Estimates, from a fitted model

Columns: ML-estimated workfunction [eV]; ML-estimated highest phonon frequency [cm^-1]; ML-estimated atomic volume [Å³]; ML-estimated enthalpy of formation from the elements [eV/atom]; ML-estimated Debye temperature [K]
barium holmium telluride BaHo₆Te₂: 2.65 150 30.7 -0.83 190
niobium tin sulfide Nb₂SnS₂: 4.43 410 19.06 -0.93 300
Pb(IO₃)₂: 5.28 760 16.34 -0.62 200
Tl7Te4: 4.50 120 31.5 -0.27 94
Si₀.₇Ge₀.₃O₂: 5.66 1100 12.79 -2.80 500
Sr3Co2Se5: 3.90 240 25.7 -1.45 230
neodymium terbium oxide Nd₀.₇₅Tb₀.₂₅O₅.₈₆: 5.36 1300 15.50 -1.20 260
BiTeF: 5.20 230 25.6 -1.13 150
yttrium antimonide Y₂Sb: 2.88 190 27.6 -1.01 280
cubic vanadium chromium silicide V₀.₆Cr₂.₄Si (Pm-3n): 4.38 440 11.99 -0.35 660
sodium phosphide Na₀.₉P₀.₁: 2.66 220 34.7 -0.13 190
Sn-Os compound Sn₃Os₂: 4.46 240 19.17 0.01 280
Ca-Nd-Al compound Ca₃NdAl₁₂: 3.65 360 20.7 -0.32 420
Zr₄GeTe₁₀: 5.15 240 29.2 -0.86 190
SbSeF: 5.31 320 22.5 -1.14 180
TlBi₀.₁₄Sb₀.₈₆Te₂: 4.76 120 32.8 -0.23 160
strontium cadmium iridium oxide Sr₂Cd₂IrO₆: 3.81 620 13.80 -1.92 320
Sr₆As₅P₄: 3.51 390 26.9 -1.00 270
GeAsNa: 3.90 270 23.6 -0.35 280
LuTlSeBr2: 4.41 190 30.7 -1.62 140
Ca-Au compound CaAu₆: 4.50 180 18.83 -0.29 180
Al₁.₈₈Si₁.₁₂Y₅: 3.26 310 25.7 -0.60 310
trigonal Ge₂O (P-3m1): 4.69 430 17.27 -0.76 310
Zr0.9Tm0.1C0.91: 3.74 580 13.63 -1.03 650